Rough figures, taken from calculations and perturbed at random

approximate HSE06 gives B substituting for Si immediately neighbouring a single C vacancy in 3C-SiC (F-43m) (remark: at or just beyond a band edge in HSE06) a ε(+1/0) referenced to the valence band edge of 2.51 eV.

approximate HSE06 gives C on O's site next to Sr on Hf's site in monoclinic HfO2 a transition level above valence band (-2/-3) of 3.88 eV.

approximate HSE06 gives Au substituting for Si next to a single Ga atom replacing Si in diamond cubic Si a position of the +1/0 level above the VBM of -0.42 eV.

approximate HSE06 gives a single Zr atom replacing Ga directly beside Li at a site normally held by Ga in beta-Ga2O3 (C2/m) a thermodynamic +1/0 level above the valence band of 0.43 eV.

approximate HSE06 gives one Ti atom in place of a host Si atom adjacent to P at a site normally held by Si in β-Si3N4 a 0/-2 level relative to the VBM of 3.88 eV.

approximate HSE06 gives F in place of one O atom in HfZrO4 (Pc) (an ordered alloy) a ε(+1/0) above the valence band maximum of 4.94 eV.

approximate HSE06 predicts that a nearest-neighbor pair of substitutional F on the O sublattice and Ca at an Al site in α-Al2O3 has a 0/-2 charge-state transition energy above the VBM of 7.68 eV.